Machine-learning estimates, not calculations

According to surrogate HSE06, the Zn_Si–Sr_Si complex in quartz (SiO2) (No. 154) (remark: shallow levels aren't counted) has a transition level above valence band (-1/-2) of 3.36 eV. According to ML-r2SCAN, Nb migration by the interstitial mechanism in SiGe (F-43m) (ordered zinc-blende, charge +1) has a migration barrier of 1.84 eV. According to estimated HSE06, interstitial Li next to interstitial vanadium (V, which isn't a vacancy) in diamond cubic Si (Fd-3m) (remark: shallow levels aren't counted) has a transition level above valence band (+2/+1) of 0.53 eV. According to ML-HSE06, the Sc_Si–Fe_Hf complex in hafnon (HfSiO4) has a binding energy (positive if they attract) (Fe_Hf(+1) + Sc_Si(-1) → Fe_Hf–Sc_Si(0)) of 0.93 eV. At the surrogate HSE06 level, Cd on Al's site next to Sc on Al's site in wurtzite AlN (P63mc) shows a binding energy (positive if they attract) (Cd_Al(+1) + Sc_Al(0) → Cd_Al–Sc_Al(+1)) of 0.07 eV. According to ML-estimated HSE06, the Va_O–Sn_Al complex in alpha-Al2O3 (No. 167) (remark: shallow levels aren't counted) has a transition level below conduction band (+3/+1) of 5.79 eV. According to surrogate HSE06, the Ga_Mo–F_S complex in 2H-MoS2 (No. 194) has a binding energy (positive if they attract) (between neutral defects) of 1.62 eV. According to ML-HSE06, Ti on C's site next to interstitial Cu in 4H-SiC (P63mc) has a binding energy (positive if they attract) (Ti_C(0) + Cu_i(-1) → Ti_C–Cu_i(-1)) of 0.8 eV.